# Machine-learning estimates for known or invented materials

a PdTe₂ (0001)/AlInN₂ (010) [wurtzite (10-10)] Schottky contact was studied in ML-r2SCAN+rVV10 with HSE06 band edges (remark: this method failed a lab check), where its n-SBH equals 0.84 eV. an Ag₃Sn (100)/cubic GaN (110) Schottky contact was studied in ML-r2SCAN+rVV10 with HSE06 band edges (remark: this method failed a lab check), where its n-SBH equals 0.97 eV. Within ML-r2SCAN+rVV10 with HSE06 band edges, Cmcm TiSi2(010) on Ia-3 Dy2O3(110) (remark: this method failed a lab check; 4f levels left out) is found to have an n-SBH of 1.23 eV. Within ML-r2SCAN+rVV10 with HSE06 band edges, Fm-3m ScS(100) on R-3 MgPdF6(0001) (remark: this method failed a lab check) is found to have an n-SBH of 0.73 eV. Within ML-r2SCAN+rVV10 with HSE06 band edges, an Ag (110)/InSb (110) Schottky contact (remark: this method failed a lab check) is found to have an n-SBH of -0.11 eV. C2/c Pd5B2(100) on P41212 SiO2(100), fit 4 was studied in ML-r2SCAN+rVV10 with HSE06 band edges (remark: this method failed a lab check), where its n-SBH equals 3.76 eV. Within ML-r2SCAN+rVV10 with HSE06 band edges, a TaB₂ (101̄2)/In₂S₃ (001) Schottky contact (remark: this method failed a lab check) is found to have an n-SBH of 0.00 eV. Within ML-r2SCAN+rVV10 with HSE06 band edges, Cmcm YSi(001) on P63/mmc K3As(0001) (remark: this method failed a lab check) is found to have an n-SBH of -0.34 eV. a Pt₂Si (112)/Ca₃SnO (100) Schottky contact, coincidence cell 3 was studied in ML-r2SCAN+rVV10 with HSE06 band edges (remark: this method failed a lab check), where its n-SBH equals 0.80 eV. Within ML-r2SCAN+rVV10 with HSE06 band edges, a CoSi (111)/ZnO₂H₂ (010) Schottky contact (remark: this method failed a lab check) is found to have an n-SBH of 1.37 eV. Within ML-r2SCAN+rVV10 with HSE06 band edges, P-6m2 NbN(10-10) on R-3m CdCN2(01-12) (remark: this method failed a lab check) is found to have an n-SBH of 2.55 eV. a Nb₆C₅ (021)/LaN (100) Schottky contact was studied in ML-r2SCAN+rVV10 with HSE06 band edges (remark: this method failed a lab check), where its n-SBH equals -0.53 eV. a Nb (111)/B₆As (011̄2) Schottky contact was studied in ML-r2SCAN+rVV10 with HSE06 band edges (remark: this method failed a lab check), where its n-SBH equals 1.11 eV. Within ML-r2SCAN+rVV10 with HSE06 band edges, a Pb (110)/KYS₂ (101̄4) Schottky contact (remark: this method failed a lab check) is found to have an n-SBH of 0.96 eV. Fm-3m LaS(100) on P42/mnm Bi2MgO6(110) was studied in ML-r2SCAN+rVV10 with HSE06 band edges (remark: this method failed a lab check), where its n-SBH equals -0.92 eV. Within ML-r2SCAN+rVV10 with HSE06 band edges, a Pt₂Te₃ (0001)/BaAl₂Te₄ (100) Schottky contact (remark: this method failed a lab check) is found to have an n-SBH of 0.81 eV. a TiSi (210)/GaGeTe (0001) Schottky contact was studied in ML-r2SCAN+rVV10 with HSE06 band edges (remark: this method failed a lab check), where its n-SBH equals 0.23 eV. Within ML-r2SCAN+rVV10 with HSE06 band edges, a TiC (100)/NaCl (100) Schottky contact (remark: this method failed a lab check) is found to have an n-SBH of 3.19 eV. a ScSe (100)/BaSe (100) Schottky contact was studied in ML-r2SCAN+rVV10 with HSE06 band edges (remark: this method failed a lab check), where its n-SBH equals 0.20 eV. an IrSi (010)/ZnTe (100) Schottky contact was studied in ML-r2SCAN+rVV10 with HSE06 band edges (remark: this method failed a lab check), where its n-SBH equals 1.40 eV. Within ML-r2SCAN+rVV10 with HSE06 band edges, a V (111)/trigonal SiO₂ (101̄0) Schottky contact (remark: this method failed a lab check) is found to have an n-SBH of 2.81 eV. Within ML-r2SCAN+rVV10 with HSE06 band edges, a ScPt (111)/Rb₂O (111) Schottky contact (remark: this method failed a lab check) is found to have an n-SBH of 0.36 eV. a Mg (0001)/InGaSb₂ (100) [zincblende (110)] Schottky contact was studied in ML-r2SCAN+rVV10 with HSE06 band edges (remark: this method failed a lab check), where its n-SBH equals -0.07 eV. a ZrMo₂ (110)/Ca₂Ge (100) Schottky contact was studied in ML-r2SCAN+rVV10 with HSE06 band edges (remark: this method failed a lab check), where its n-SBH equals 0.20 eV. a ScSi (010)/MgGeP₂ (001) Schottky contact was studied in ML-r2SCAN+rVV10 with HSE06 band edges (remark: this method failed a lab check), where its n-SBH equals 1.06 eV. Within ML-r2SCAN+rVV10 with HSE06 band edges, Fm-3m Au(110) on Pcca BiGaO3(001) (remark: this method failed a lab check) is found to have an n-SBH of 0.79 eV. Within ML-r2SCAN+rVV10 with HSE06 band edges, a TiSi₂ (021) [Cmcm]/SnSe (010) [Cmcm] Schottky contact (remark: this method failed a lab check) is found to have an n-SBH of 0.23 eV. Within ML-r2SCAN+rVV10 with HSE06 band edges, P63/mmc Cr2AlC(0001) on C2/c Y2GeO5(20-1) (remark: this method failed a lab check) is found to have an n-SBH of 1.54 eV. a NbSe₂ (0001)/HfGeO₄ (112) Schottky contact was studied in ML-r2SCAN+rVV10 with HSE06 band edges (remark: this method failed a lab check), where its n-SBH equals 3.75 eV. a Rh₂P (111)/SnO₂ (110) Schottky contact was studied in ML-r2SCAN+rVV10 with HSE06 band edges (remark: this method failed a lab check), where its n-SBH equals -0.11 eV. a Ni₃Ge (100)/MgTiO₃ (0001) Schottky contact was studied in ML-r2SCAN+rVV10 with HSE06 band edges (remark: this method failed a lab check), where its n-SBH equals 1.34 eV. Within ML-r2SCAN+rVV10 with HSE06 band edges, a PaN (100)/KLaO₂ (101̄4) Schottky contact (remark: this method failed a lab check) is found to have an n-SBH of 0.71 eV.